Estimates for ideal, clean interfaces

surrogate r2SCAN+rVV10 predicts that the fluorite-type NiSi2(110)/tetragonal VNi3(101) interface has an ideal work of separation (W_sep) of 4.24 J/m2.
surrogate r2SCAN+rVV10 gives the tetragonal YB4(100)/TaN(10-11) [P-6m2] interface an ideal work of separation (W_sep) of 3.68 J/m2.
surrogate r2SCAN+rVV10 predicts that the cubic Pd16S7(110)/B2 ErMg(110) interface has an ideal work of separation (W_sep) of 3.71 J/m2.
surrogate r2SCAN+rVV10 gives the cubic FeRh(110)/trigonal MgO2H2(0001) interface (remark: this method failed a lab check: work of separation) an ideal work of separation (W_sep) of 0.34 J/m2.
surrogate r2SCAN+rVV10 gives the hexagonal Tc(0001)/β-Mn-type Mo3Al2C(100) interface an ideal work of separation (W_sep) of 4.52 J/m2.
surrogate r2SCAN+rVV10 gives the tetragonal Y2BiO2(101)/rhombohedral YOF(01-12) interface (remark: this method failed a lab check: work of separation) an ideal work of separation (W_sep) of 1.23 J/m2.
surrogate r2SCAN+rVV10 predicts that Zr(0001) on a PtCoO2(11−20) substrate (remark: this method has passed no lab check, and failed one on pairs that react) has a separation work of 5.01 J/m2.
surrogate r2SCAN+rVV10 predicts that the antifluorite Ir2P(111)/α-Pt2Si(112) interface has an ideal work of separation (W_sep) of 3.19 J/m2.
surrogate r2SCAN+rVV10 predicts that the cubic HfRu(110)/α-Pt2Si(100) interface has an ideal work of separation (W_sep) of 4.13 J/m2.
surrogate r2SCAN+rVV10 predicts that the cubic FeCo(110)/cubic MgSe(100) interface (remark: this method failed a lab check: work of separation) has an ideal work of separation (W_sep) of 1.28 J/m2.
surrogate r2SCAN+rVV10 gives the cubic Fe4N(111)/trigonal CaI2(0001) interface (remark: this method failed a lab check: work of separation) an ideal work of separation (W_sep) of 0.11 J/m2.
surrogate r2SCAN+rVV10 gives the orthorhombic HfSi2(010)/orthorhombic Cu3Ge(001) interface an ideal work of separation (W_sep) of 2.95 J/m2.